| crystal | symmetry | functional | resistivity times mean free path along best axis [×10⁻¹⁶ Ω m²] |
|---|---|---|---|
| La2Hf | Cmcm, #63 | ML-r2SCAN | 12.3 |
| Y5Mn2N7 | Cmmm, #65 | ML-r2SCAN | 33.1 |
| LaY3Ag4 | R3m, #160 | ML-r2SCAN | 15.8 |
| Ca5Rh6Nb | Immm | ML-r2SCAN | 14.5 |
| ScSn2Ru | Imm2 | ML-r2SCAN | 13.9 |
| CaY2CuNi2In3 | Amm2 | ML-r2SCAN | 9.7 |
| SrIn6Ir2 | P4/mmm, #123 | ML-r2SCAN | 14.2 |
| SnPdBi2 | P4/nmm | ML-r²SCAN+rVV10 | 13.4 |
| SrCu4Sc3Te8 | R-3m, #166 | ML-r²SCAN+rVV10 | 48.0 |
| NbVSe3 | P2/c, #13 | ML-r²SCAN+rVV10 | 92 |
| GeTaTe4 | Cmc21, #36 | ML-r²SCAN+rVV10 | 22.9 |
| LaY5Mg2Al2 | P4/mmm | ML-r2SCAN | 22.0 |